Machine-learning estimates, not calculations

estimated r2SCAN+rVV10 predicts that Pnna BiTaO4(110) on P63mc AlN(10-10) has a work of separation of 1.9 J m⁻².

estimated r2SCAN+rVV10 predicts that R-3m Y2C(10-14) on P-3m1 SrZn2P2(0001) (remark: this method failed a lab check: work of separation) has a work of separation of 1.96 J m⁻².

estimated r2SCAN+rVV10 predicts that MoSe2 (0001) (P6_3/mmc) on a Ba3As2O8 (0001) (R-3m) substrate has a work of separation of 0.3 J m⁻².

estimated r2SCAN+rVV10 gives Ir(001) on VN(001) (rock salt structure) (remark: this method has passed no lab check, and failed one on pairs that react) a work of separation of 3.21 J m⁻².

estimated r2SCAN+rVV10 predicts that MoSi2 (001) (I4/mmm) on a FePd (001) (P4/mmm) substrate has a work of separation of 4.26 J m⁻².

estimated r2SCAN+rVV10 gives BaMoO3 (100) (Pm-3m) on an Yb (100) (Fm-3m) substrate a work of separation of 2.16 J m⁻².

estimated r2SCAN+rVV10 predicts that TiH2 (112) (I4/mmm) on a CdZnTe2 (112) (P-4m2) [zincblende (110)] substrate (remark: this method failed a lab check: work of separation) has a work of separation of 0.92 J m⁻².

estimated r2SCAN+rVV10 gives Fddd TiGe2(111) on Fm-3m Cu(110) a work of separation of 2.67 J m⁻².

estimated r2SCAN+rVV10 gives Fe(110) on SnO(001) (litharge structure) (remark: this method failed a lab check: a work of adhesion's change between two substrates) a work of separation of 1.81 J m⁻².

estimated r2SCAN+rVV10 predicts that P42/mnm ZnF2(100) on Fm-3m NaH(100) has a work of separation of 0.51 J m⁻².

estimated r2SCAN+rVV10 predicts that Pa (101) (I4/mmm) on a TiAl (001) (P4/mmm) substrate has a work of separation of 3.59 J m⁻².

estimated r2SCAN+rVV10 predicts that I4/mmm HfH2(112) on P63/mmc La(0001) has a work of separation of 2.37 J m⁻².

estimated r2SCAN+rVV10 gives Hf3AlN (010) (Cmcm) on a Pm (0001) (P6_3/mmc) substrate a work of separation of 2.83 J m⁻².

estimated r2SCAN+rVV10 gives CrN (100) (Fm-3m) on a CsCl (100) (Pm-3m) substrate a work of separation of 0.48 J m⁻².

estimated r2SCAN+rVV10 predicts that ThP (100) (Fm-3m) on a RbGeI3 (100) (Pm-3m) substrate (remark: this method failed a lab check: work of separation) has a work of separation of 0.68 J m⁻².

estimated r2SCAN+rVV10 gives the MoB2 (01−12)/Sr (111) interface (remark: this method has passed no lab check, and failed one on pairs that react) a work of separation of 2.42 J m⁻².

estimated r2SCAN+rVV10 gives P-31c Ti3O(0001) on Pm-3m Ni3Ge(111) a work of separation of 4.98 J m⁻².

estimated r2SCAN+rVV10 predicts that CoPt (100) (P4/mmm) on a Pt (100) (Fm-3m) substrate has a work of separation of 4.81 J m⁻².

estimated r2SCAN+rVV10 gives P63/mmc Zr(0001) on I4/mmm NbGa3(101) a work of separation of 3.51 J m⁻².

estimated r2SCAN+rVV10 predicts that Cmcm CrB(111) on C2/c BiVO4(11-1) (remark: this method failed a lab check: work of separation) has a work of separation of 0.97 J m⁻².

estimated r2SCAN+rVV10 predicts that Li (100) (Im-3m) on a NbB2 (11-20) (P6/mmm) substrate has a work of separation of 2.56 J m⁻².

estimated r2SCAN+rVV10 predicts that Ni3Sn4 (100) (C2/m) on a CrB (021) (Cmcm) substrate has a work of separation of 3.47 J m⁻².

estimated r2SCAN+rVV10 gives C2/c YNbO4(010) on P42/mnm MgF2(100) a work of separation of 1.1 J m⁻².

estimated r2SCAN+rVV10 gives NbP (001) (I4_1md) on a ThRh3 (100) (Pm-3m) substrate a work of separation of 5.2 J m⁻².